Estimates for ideal, clean interfaces

Q: What does ML-r²SCAN+rVV10 give for Immm Sr2PdO3(001) on R-3m RbSmS2(0001)?
A: The work of separation is 0.28 J/m².

Q: What does ML-r²SCAN+rVV10 give for lanthanum fluorosulfide (001) covered by niobium(111) (remark: this method failed a lab check: work of separation)?
A: The work of separation is 1.83 J/m².

Q: What does ML-r²SCAN+rVV10 give for Pm-3m LuPd(100) on P42/mmc PtS(101) (remark: this method failed a lab check: work of separation)?
A: The work of separation is 3.8 J/m².

Q: What does ML-r²SCAN+rVV10 give for Mg(0001) on RuO2(110) (rutile structure) (remark: this method has passed no lab check, and failed one on pairs that react)?
A: The work of separation is 3.27 J/m².

Task: estimate the ML-r²SCAN+rVV10 result for CaZn2P2(0001) covered by Co2FeAl(111) (remark: this method failed a lab check: work of separation).
Answer: work of separation 3.03 J/m²

Q: What does ML-r²SCAN+rVV10 give for ditungsten boride (101) covered by zirconium disilicide (001)?
A: The work of separation is 4.14 J/m².

Task: estimate the ML-r²SCAN+rVV10 result for zinc diselenide (110) covered by pentatitanium trisilicide (10-10) (remark: this method failed a lab check: work of separation).
Answer: work of separation 3.23 J/m²

Q: What does ML-r²SCAN+rVV10 give for P-62m Pd2Si(10-10) on Ama2 Sr2SnS4(010) (remark: this method failed a lab check: work of separation)?
A: The work of separation is 0.81 J/m².

Q: What does ML-r²SCAN+rVV10 give for lanthanum bromide (10-10) covered by TiAlN2(001) [rock salt (100)] (remark: this method failed a lab check: work of separation)?
A: The work of separation is 0.68 J/m².

Q: What does ML-r²SCAN+rVV10 give for Be(0001) on W2B(101) (CuAl2 structure) (remark: this method has passed no lab check, and failed one on pairs that react)?
A: The work of separation is 4.57 J/m².

Task: estimate the ML-r²SCAN+rVV10 result for NiMnSb(110) covered by copper disulfide (110).
Answer: work of separation 2.13 J/m²

Task: estimate the ML-r²SCAN+rVV10 result for gallium antimonide (110) covered by barium carbonate (001).
Answer: work of separation 0.36 J/m²

Task: estimate the ML-r²SCAN+rVV10 result for P63/mmc Ho(10-11) on I4/mmm TaNi2(112).
Answer: work of separation 3.97 J/m²

Q: What does ML-r²SCAN+rVV10 give for zirconium digermanide (021) covered by chromium(100)?
A: The work of separation is 2.56 J/m².

Task: estimate the ML-r²SCAN+rVV10 result for P63/mmc Ru(10-10) on C2/c Nb2O5(100) (remark: this method failed a lab check: work of separation).
Answer: work of separation 1.69 J/m²

Task: estimate the ML-r²SCAN+rVV10 result for hexagonal yttrium disilicide (10-11) covered by palladium(111).
Answer: work of separation 3.7 J/m²